Neural-network predictions for possibly hypothetical materials (not simulated directly):

[ML-r²SCAN+rVV10 with HSE06 band edges] SrF2(110)/AgCuS(110) heterojunction, fit 2: valence offset (film less substrate) = -4.83 eV
[ML-r²SCAN+rVV10 with HSE06 band edges] NdSF(001)/InSb(110) heterojunction, fit 2 (remark: 4f levels left out): valence offset (film less substrate) = -2.12 eV
[ML-r²SCAN+rVV10 with HSE06 band edges] Fm-3m CaF2(111) on I4/mcm KInTe2(211): valence offset (film less substrate) = -5.08 eV
[ML-r²SCAN+rVV10 with HSE06 band edges] CoF2(100)/Cs2SnCl6(110) heterojunction, fit 2: valence offset (film less substrate) = 0.67 eV
[ML-r²SCAN+rVV10 with HSE06 band edges] LaCuOS(102)/ZnSiAs2(110) heterojunction: valence offset (film less substrate) = -0.44 eV
[ML-r²SCAN+rVV10 with HSE06 band edges] CsF(100)/AgLaOS(001) heterojunction, fit 2: valence offset (film less substrate) = -3.44 eV
[ML-r²SCAN+rVV10 with HSE06 band edges] ZrMo2O8(20-1)/NaTmS2(0001) heterojunction (remark: 4f levels left out): valence offset (film less substrate) = -3.72 eV
[ML-r²SCAN+rVV10 with HSE06 band edges] BaAgSb(0001)/Cr2O3(01-12) heterojunction: valence offset (film less substrate) = 3.46 eV
[ML-r²SCAN+rVV10 with HSE06 band edges] ZrSe3(001)/InGaO3(11-20) heterojunction: valence offset (film less substrate) = 0.66 eV
[ML-r²SCAN+rVV10 with HSE06 band edges] NdBO3(011)/CuGaSe2(101) heterojunction, fit 2 (remark: 4f levels left out): valence offset (film less substrate) = -2.05 eV
[ML-r²SCAN+rVV10 with HSE06 band edges] cubic ZrO2(111)/MgMoO4(110) heterojunction: valence offset (film less substrate) = 0.47 eV
[ML-r²SCAN+rVV10 with HSE06 band edges] NaInSe2(01-12)/monoclinic Ga2O3(100) heterojunction: valence offset (film less substrate) = 1.19 eV